We take the ML-estimated elastic constant c33 of CePdSn5 to be 118 GPa.